# Output of a DFT surrogate

With ML-r2SCAN+rVV10, we obtain for amorphous Hf56Zr20Y16Ti8 oxide (remark: a learned potential made the glass) an elastic modulus of 139 GPa.
With ML-DFT-HSE06, we obtain for the (010) surface of Bi2O2(SO3) (Aem2) (from the bulk band edges) an IP of 6.86 eV.
With ML-DFT-r2SCAN, we obtain for a (110) slab of cubic ScN (Pm$\bar{3}$m, No. 221) a surface energy per unit area of 0.97 J m-2.
With ML-r2SCAN+rVV10 with HSE06 band edges, we obtain for hexagonal ScAl$_{3}$C$_{3}$ (0001) contacted by hexagonal La$_{10}$Si$_{8}$O$_{3}$ (10$\bar{1}$0) (remark: this method failed a lab check) an electron injection barrier of 0.41 eV.
With ML-r2SCAN+rVV10, we obtain for a (010) slab of orthorhombic Ca$_{2}$GaAlSe$_{5}$ (Cmc2$_{1}$, No. 36) (from the bulk band edges) an IP of 6.34 eV.
Calculations on a PdSn$_{3}$/BAs (001) Schottky contact with ML-r2SCAN with HSE06 band edges (remark: this method failed a lab check) yield an electron injection barrier of 1.32 eV.
With ML-DFT-r2SCAN, we obtain for a Ti$_{3}$Co electrode on a-HfO$_{2}$ (remark: a learned potential made the glass; this method failed a lab check) an eWF of 3.54 eV.
With ML-DFT-r2SCAN, we obtain for the neutral point defect V$_\text{O}$ in trigonal Ca$_{6}$O (P$\bar{3}$1c, No. 163) (O-rich regime) an E$_{form}$ of 6.34 eV.
Calculations on hexagonal MoTe$_{2}$ (0001) with a L12 ThRh$_{3}$ (110) overlayer with ML-r2SCAN+rVV10 (remark: this method failed a lab check) yield a W$_{sep}$ of 1.68 J m-2.
Calculations on a (031) slab of orthorhombic Eu$_{5}$CuAg$_{6}$Sn (Pbam, No. 55) with ML-DFT-r2SCAN yield a work function Φ of 3.11 eV.
With ML-DFT-r2SCAN, we obtain for orthorhombic Zr$_{4}$Sc$_{4}$GaSnAs$_{2}$C$_{4}$ (Pmm2, No. 25) a G of 86 GPa.
Calculations on monoclinic AgMn(SO$_{4}$)$_{2}$ (C2/m, No. 12) (at T = 300 K) with ML-r2SCAN+U yield a k$_{L}$ (no isotope scattering) of 1.18 W/m-K.